These calculated values have been blurred a little, so none is exact

zinc-blende GaAs (space group F-43m), Ga_As-S_As pair | approximate HSE06 | transition level for +1/0 relative to the VBM: -0.14 eV
monoclinic HfO2 (space group P21/c), single W atom replacing Hf and Si at a site normally held by Hf side by side | approximate HSE06 (remark: some electrons of Si_Hf–W_Hf(-3) may be the host's own) | E(-2/-3) − E_VBM: 5.65 eV
rutile GeO2 (space group P42/mnm), H at an interstitial site in the first coordination shell of a single N atom replacing O | approximate HSE06 (remark: N_O–H_i(+6) can rearrange into a lower defect; N_O–H_i(+6) may not be converged; N_O–H_i(+4) may not be converged; the host may rearrange around N_O–H_i(+6)) | +6/+4 ionization level above the VBM: 0.03 eV
diamond cubic Si (space group Fd-3m), In on Si's site next to interstitial Ni | approximate HSE06 | location of ε(0/-1) above the valence band edge: 1.12 eV
alpha-quartz SiO2 (space group P3221), nearest-neighbor pair of Zr on the Si site and N on the O site | approximate HSE06 | transition level above valence band (+2/+1): 1.16 eV
2H-AlN, B on Al's site next to Zr on Al's site | approximate HSE06 | ε(0/-1) − E_V: 4.88 eV